crystal; symmetry; system; theory; remark; result
CuCa(BO3)2; C2/c; -; ML-DFT-r2SCAN; -; enthalpy of formation -2.12 eV per atom
a-AlO1.09N0.27 on a GaN substrate; -; -; ML-r2SCAN with hybrid band edges; "a learned potential made the glass; this method failed a lab check"; conduction band offset (CBO, barrier for electrons) 2.16 eV
LaVO4; I41/amd; Tb(La); an ML model of the study of a defect (r2SCAN, against HSE06's band edges, with one trapped carrier's self-interaction removed); further charges may be stable; ΔH_f of the defect at E_F = E_VBM + E_g/2 in its most favorable growth limit 0.31 eV
SnZnO3; R3c; -; ML-DFT-r2SCAN; without LO-TO splitting; highest phonon wavenumber at q = 0 (without LO–TO splitting) 694 1/cm
Ca0.52Zr0.23Mg0.2Pd0.05 metallic glass; -; -; ML-DFT-r2SCAN; a learned potential made the glass; density (d) 2.62 g/cm3
Cs3NaMg2Pd3F18; P21/c; -; ML-DFT-r2SCAN; -; electron effective mass m* 18.7 m0
Yb on ZnSe(001); -; -; ML-DFT-r2SCAN; -; specific interface energy γ_i -4.03 J/m^2
Bi; R-3m; dilute Ru solute; ML-r2SCAN+rVV10; -; heat of solution ΔH_sol from the pure element 2.42 eV
BiCO3; R-3m; (10-14) surface plane, from the bulk band edges; ML-DFT-HSE06; -; ionisation energy 6.17 eV
NaLaRh2O6; Pmn21; (111) surface plane; ML-DFT-r2SCAN; -; surface energy per unit area 1.33 J/m^2
bilayer HgBi2Se4; -; -; ML-r2SCAN+rVV10; this method failed a lab check; work of separation 0.365 J/m^2
SrNb2O6; Pbcn; (001) surface plane; ML-DFT-r2SCAN; -; ionisation energy 7.08 eV
two-layer Pt2SbTe2; -; -; ML-r2SCAN+rVV10; this method failed a lab check; work of separation 0.559 J/m^2
CrN(AsN4); P4/n; -; ML-HSE06+D3; -; estimated band gap 1.67 eV
C in Pt at 600 K; -; -; ML-DFT-r2SCAN; -; grain boundary segregation free energy -0.35 eV
Si0.28125Ge0.71875/Si0.90625Ge0.09375 on Si(001); -; -; ML-HSE06 + SOC; this method failed a lab check; electron barrier from the first layer into the second layer -0.23 eV